Machine-learning estimates, not calculations

ML-predicted HSE06 run on HfZrO4 (Pc), Be on Hf's site next to interstitial H, an ordered alloy (remark: shallow levels aren't counted) finished: (+2/+1) level measured from the valence band maximum = 0.62 eV
ML-HSE06 run on 2H-WSe2, La on W's site next to O on Se's site (remark: shallow levels aren't counted) finished: transition level below conduction band (0/-1) = 1.03 eV
ML-HSE06 run on cubic BAs (F-43m), nearest-neighbor pair of hafnium substituting for boron and a Be_B substitution finished: binding energy of the neutral pair = 2.34 eV
ML-r2SCAN run on ZnSe (F-43m), La migration by the interstitial mechanism, zinc-blende, charge +3 finished: diffusion barrier = 1.27 eV
surrogate HSE06 run on beta-Ga2O3 (C2/m), N on O's site next to interstitial O (remark: shallow levels aren't counted) finished: thermodynamic charge transition level (+1/0) from the valence band = 2.22 eV
ML-estimated HSE06 run on InGaZnO4 (P2/m), single In interstitial with interstitial Co as its nearest neighbour, an ordered alloy finished: binding energy (attraction positive) for Co_i(+1) + In_i(+1) + 2 e⁻ → Co_i–In_i(0) = 0.15 eV
ML-estimated HSE06 run on 4H-SiC, single C interstitial with the Ga_C substitutional defect as its nearest neighbour finished: energy released by the reaction Ga_C(-1) + C_i(0) → Ga_C–C_i(-1) = 0.82 eV
ML-HSE06 run on α-Al2O3, nearest-neighbor pair of lanthanum at an aluminum site and bromine replacing an oxygen atom finished: pair binding energy (Br_O(+1) + La_Al(+1) → Br_O–La_Al(+2)) = 0.55 eV
ML-HSE06 run on wurtzite AlN (P63mc), complex of Br occupying one N site and the C_i defect at nearest-neighbour separation finished: binding energy (positive if they attract) (Br_N(+2) + C_i(+4) → Br_N–C_i(+6)) = -3.19 eV
surrogate HSE06 run on silicon, complex of an In_Si substitution and palladium replacing a silicon atom finished: binding energy (positive if they attract) (Fermi level at mid-gap) = 0.78 eV
ML-predicted HSE06 run on TiO2, P_O–V_O pair, q = +1, anatase finished: kinetic barrier to long-range diffusion = 2.14 eV
ML-estimated r2SCAN run on ZrO2 (P42/nmc), Mn on interstitial sites carrying total charge +1, tetragonal finished: kinetic barrier to long-range diffusion = 1.96 eV
ML-predicted HSE06 run on cubic diamond (C), 1NN complex of the Ga-on-C substitution with one N atom in place of a host C atom (remark: shallow levels aren't counted) finished: -1/-2 transition level relative to the CBM (downward) = 0.07 eV
ML-predicted HSE06 run on alpha-quartz GeO2 (P3121), nearest-neighbor pair of interstitial H and interstitial C finished: fixed-charge binding energy for C_i(0) + H_i(-1) → C_i–H_i(-1) = 2.87 eV
ML-estimated HSE06 run on ZB InP, interstitial Co atom and the Be interstitial on neighbouring sites finished: energy released by the reaction Be_i(0) + Co_i(+1) → Be_i–Co_i(+1) = 0.47 eV
ML-HSE06 run on α-quartz SiO2, nearest-neighbor pair of a Cu_i interstitial and Sr at a Si site finished: binding energy in the neutral charge state = 6.84 eV